These calculated values have been blurred a little, so none is exact

When the F–Ti complex (F$_{\mathrm{O}}$–Ti$_{\mathrm{Al}}$) in sapphire (Al$_2$O$_3$) is calculated with approximate DFT-HSE06, the association energy (F$_{\mathrm{O}}^{+}$ + Ti$_{\mathrm{Al}}^{-}$ -> (F$_{\mathrm{O}}$–Ti$_{\mathrm{Al}}$)$^{0}$, positive if bound) is 0.68 eV. When the Cl–Ti complex (Cl$_{\mathrm{C}}$–Ti$_{\mathrm{Si}}$) in 4H-SiC is calculated with approximate DFT-HSE06, the association energy (p-type limit, E$_F$ = E$_v$, positive if bound) is 1.12 eV. When the Hf–Ti complex (Hf$_{\mathrm{Zr}}$–Ti$_{\mathrm{Zr}}$) in monoclinic ZrO$_2$ (space group P2$_1$/c, #14) is calculated with approximate DFT-HSE06, the association energy (Hf$_{\mathrm{Zr}}^{0}$ + Ti$_{\mathrm{Zr}}^{+}$ -> (Hf$_{\mathrm{Zr}}$–Ti$_{\mathrm{Zr}}$)$^{+}$, positive if bound) is 0.02 eV. When N on Te's site next to a vacancy of Zn in ZnTe (space group F-43m) is calculated with approximate DFT-HSE06 (remark: N_Te–v_Zn can rearrange into a lower defect), the association energy (N$_{\mathrm{Te}}^{-}$ + V$_{\mathrm{Zn}}^{-}$ -> (N$_{\mathrm{Te}}$–V$_{\mathrm{Zn}}$)$^{2-}$, positive if bound) is -0.22 eV. When the Zn–vacancy complex (Zn$_{\mathrm{Ga}}$–V$_{\mathrm{N}}$) in hexagonal GaN is calculated with approximate DFT-HSE06, the association energy (Zn$_{\mathrm{Ga}}^{-}$ + V$_{\mathrm{N}}^{+}$ -> (Zn$_{\mathrm{Ga}}$–V$_{\mathrm{N}}$)$^{0}$, positive if bound) is 0.92 eV. When the Sc–Ta complex (Sc$_{\mathrm{Hf}}$–Ta$_{\mathrm{Hf}}$) in HfO$_2$ (space group Pca2$_1$, #29) is calculated with approximate DFT-HSE06 (remark: some electrons of Sc_Hf–Ta_Hf(-8) may be the host's own; Sc_Hf–Ta_Hf(-8) may not be converged; some electrons of Ta_Hf(-5) may be the host's own; Ta_Hf(-5) may not be converged), the association energy (Sc$_{\mathrm{Hf}}^{-}$ + Ta$_{\mathrm{Hf}}^{5-}$ + 2 e⁻ -> (Sc$_{\mathrm{Hf}}$–Ta$_{\mathrm{Hf}}$)$^{8-}$, positive if bound) is -0.2 eV. We ran approximate DFT-HSE06 on the Ga–Te complex (Ga$_{\mathrm{As}}$–Te$_{\mathrm{As}}$) in zinc-blende GaAs (space group F$\bar{4}$3m, #216) and found that its association energy (neutral defects, positive if bound) is 1.46 eV. When the F–Ge complex (F$_{\mathrm{O}}$–Ge$_{\mathrm{Si}}$) in α-quartz SiO$_2$ is calculated with approximate DFT-HSE06 (remark: the host may rearrange around F_O(0)), the association energy (F$_{\mathrm{O}}^{0}$ + Ge$_{\mathrm{Si}}^{0}$ -> (F$_{\mathrm{O}}$–Ge$_{\mathrm{Si}}$)$^{0}$, positive if bound) is 1.49 eV. We ran approximate DFT-HSE06 on C on O's site next to F on O's site in HfZrO4 (space group Pc) (an ordered alloy) and found that its association energy (C$_{\mathrm{O}}^{2-}$ + F$_{\mathrm{O}}^{0}$ -> (C$_{\mathrm{O}}$–F$_{\mathrm{O}}$)$^{2-}$, positive if bound) is -0.16 eV. When the N–H complex (N$_{\mathrm{O}}$–H$_{\mathrm{i}}$) in rhombohedral LaAlO$_3$ (space group R$\bar{3}$c, #167) is calculated with approximate DFT-HSE06, the association energy (N$_{\mathrm{O}}^{-}$ + H$_{\mathrm{i}}^{+}$ -> (N$_{\mathrm{O}}$–H$_{\mathrm{i}}$)$^{0}$, positive if bound) is 1.69 eV. When the F–vacancy complex (F$_{\mathrm{O}}$–V$_{\mathrm{O}}$) in HfSiO$_4$ (space group I4$_1$/amd, #141) is calculated with approximate DFT-HSE06, the association energy (F$_{\mathrm{O}}^{+}$ + V$_{\mathrm{O}}^{2+}$ -> (F$_{\mathrm{O}}$–V$_{\mathrm{O}}$)$^{3+}$, positive if bound) is 0.15 eV. When the Ga–F complex (Ga$_{\mathrm{Si}}$–F$_{\mathrm{i}}$) in diamond cubic Si is calculated with approximate DFT-HSE06, the association energy (neutral defects, positive if bound) is 1.66 eV. When the N–vacancy complex (N$_{\mathrm{O}}$–V$_{\mathrm{O}}$) in cuprite (Cu$_2$O) is calculated with approximate DFT-HSE06, the association energy (neutral defects, positive if bound) is -0.18 eV. We ran approximate DFT-HSE06 on the N–N complex (N$_{\mathrm{B}}$–N$_{\mathrm{B}}$) in h-BN (space group P6$_3$/mmc, #194) and found that its association energy (N$_{\mathrm{B}}^{+}$ + N$_{\mathrm{B}}^{+}$ -> (N$_{\mathrm{B}}$–N$_{\mathrm{B}}$)$^{2+}$, positive if bound) is -0.75 eV. When the Ca–In complex (Ca$_{\mathrm{Ga}}$–In$_{\mathrm{Ga}}$) in beta-Ga$_2$O$_3$ (space group C2/m, #12) is calculated with approximate DFT-HSE06, the association energy (Ca$_{\mathrm{Ga}}^{-}$ + In$_{\mathrm{Ga}}^{0}$ -> (Ca$_{\mathrm{Ga}}$–In$_{\mathrm{Ga}}$)$^{-}$, positive if bound) is -0.11 eV. We ran approximate DFT-HSE06 on Bi on Ge's site next to N on Ge's site in diamond-cubic Ge (space group Fd-3m) and found that its association energy (neutral defects, positive if bound) is 2.03 eV. We ran approximate DFT-HSE06 on the O–P complex (O$_{\mathrm{N}}$–P$_{\mathrm{Si}}$) in beta-Si$_3$N$_4$ (remark: some electrons of O_N–P_Si(-4) may be the host's own; O_N–P_Si(-4) may not be converged; the host may rearrange around O_N(-1); some electrons of P_Si(-3) may be the host's own) and found that its association energy (O$_{\mathrm{N}}^{-}$ + P$_{\mathrm{Si}}^{3-}$ -> (O$_{\mathrm{N}}$–P$_{\mathrm{Si}}$)$^{4-}$, positive if bound) is 1.25 eV. When the Ag–P complex (Ag$_{\mathrm{Cd}}$–P$_{\mathrm{Te}}$) in cubic CdTe is calculated with approximate DFT-HSE06 (remark: the host may rearrange around P_Te(+1)), the association energy (Ag$_{\mathrm{Cd}}^{0}$ + P$_{\mathrm{Te}}^{+}$ + h⁺ -> (Ag$_{\mathrm{Cd}}$–P$_{\mathrm{Te}}$)$^{2+}$, positive if bound) is 0.52 eV. When the Sn–vacancy complex (Sn$_{\mathrm{Ge}}$–V$_{\mathrm{Si}}$) in zinc-blende SiGe (ordered alloy phase) is calculated with approximate DFT-HSE06 (remark: Sn_Ge(0) can rearrange into a lower defect), the association energy (n-type limit, E$_F$ = E$_c$, positive if bound) is 1.34 eV. We ran approximate DFT-HSE06 on the O–vacancy complex (O$_{\mathrm{As}}$–V$_{\mathrm{Al}}$) in cubic AlAs (remark: v_Al can rearrange into a lower defect) and found that its association energy (neutral defects, positive if bound) is 2.88 eV. When N on Se's site next to N on Se's site in zinc-blende ZnSe (space group F-43m) is calculated with approximate DFT-HSE06, the association energy (E$_F$ = E$_v$ + E$_g$/2, positive if bound) is -0.83 eV. We ran approximate DFT-HSE06 on a magnesium–oxygen divacancy (V$_{\mathrm{Mg}}$–V$_{\mathrm{O}}$) in periclase (MgO) and found that its association energy (neutral defects, positive if bound) is 6.76 eV. We ran approximate DFT-HSE06 on a tungsten divacancy (V$_{\mathrm{W}}$–V$_{\mathrm{W}}$) in 2H-WSe$_2$ (space group P6$_3$/mmc, #194) and found that its association energy (V$_{\mathrm{W}}^{0}$ + V$_{\mathrm{W}}^{0}$ -> (V$_{\mathrm{W}}$–V$_{\mathrm{W}}$)$^{0}$, positive if bound) is 2.65 eV. We ran approximate DFT-HSE06 on the Y–N complex (Y$_{\mathrm{Al}}$–N$_{\mathrm{i}}$) in 2H-AlN and found that its association energy (Y$_{\mathrm{Al}}^{0}$ + N$_{\mathrm{i}}^{-}$ -> (Y$_{\mathrm{Al}}$–N$_{\mathrm{i}}$)$^{-}$, positive if bound) is 0.29 eV.